Surrogate-model predictions

| Formula | Space group | System | Theory | Remark | Result |
|---|---|---|---|---|---|
| IGZO | P2/m, no. 10 | complex formed by In-site Sr and Zn-site Na, ordered alloy structure | estimated DFT-HSE06 | shallow levels aren't counted | (1−/2−) level's depth below the conduction band minimum 2.02 eV |
| monoclinic ZrO2 | P21/c | Hf on Zr's site next to interstitial Zr | ML-predicted DFT-HSE06 | shallow levels aren't counted | (2+/1+) level's depth below the conduction band minimum 0.98 eV |
| ferroelectric orthorhombic hafnium oxide | - | complex formed by Hf-site Ti and Hf-site Ta | estimated DFT-HSE06 | shallow levels aren't counted | (3+/2+) level's depth below the conduction band minimum 5.78 eV |
| corundum (alumina) | - | complex formed by H in an interstitial position and Cl in an interstitial position | ML-DFT-HSE06 | shallow levels aren't counted | (0/2−) level's depth below the conduction band minimum 1.82 eV |
| wurtzite aluminum nitride | - | complex formed by K in an interstitial position and a N vacancy | ML-DFT-HSE06 | shallow levels aren't counted | (4+/2+) level's depth below the conduction band minimum 5.24 eV |
| cubic indium phosphide | F-43m, no. 216 | complex formed by In-site Ga and In-site Ag | ML-DFT-HSE06 | shallow levels aren't counted | (1−/2−) level's depth below the conduction band minimum 0.74 eV |
| HZO | Pc, no. 7 | complex formed by Zr-site La and Hf-site Ga, ordered alloy structure | ML-estimated DFT-HSE06 | shallow levels aren't counted | (1+/0) level's depth below the conduction band minimum 4.93 eV |
| wurtzite GaN | P63mc | Hf on Ga's site next to Nb on Ga's site | ML-DFT-HSE06 | shallow levels aren't counted | (1+/0) level's depth below the conduction band minimum 0.01 eV |
| hexagonal boron nitride | - | complex formed by N-site Si and B-site As | surrogate DFT-HSE06 | shallow levels aren't counted | (3+/2+) level's depth below the conduction band minimum 5 eV |
| 4H-SiC | P63mc | O on C's site next to Pd on Si's site | ML-estimated DFT-HSE06 | shallow levels aren't counted | (1+/0) level's depth below the conduction band minimum 1.98 eV |
| tetragonal tin monoxide | - | complex formed by F in an interstitial position and Sn-site Al | surrogate DFT-HSE06 | shallow levels aren't counted | (0/1−) level's depth below the conduction band minimum 0.05 eV |
| beta-gallium oxide | C2/m, no. 12 | complex formed by Ga-site Ti and Ga-site Mn | ML-DFT-HSE06 | shallow levels aren't counted | (2+/1+) level's depth below the conduction band minimum 2.9 eV |
| hexagonal lanthanum oxide | - | complex formed by F in an interstitial position and La-site Zr | estimated DFT-HSE06 | shallow levels aren't counted | (1+/0) level's depth below the conduction band minimum 4.47 eV |
| α-quartz SiO2 | P3221 | interstitial Cr next to interstitial Cu | ML-estimated DFT-HSE06 | shallow levels aren't counted | (4+/3+) level's depth below the conduction band minimum 7.3 eV |